{"formula": "amorphous Si0.89La0.11O1.32N0.417", "xc": "ML-r²SCAN", "remark": "a learned potential made the glass", "formation energy per atom [eV per atom]": -2.48}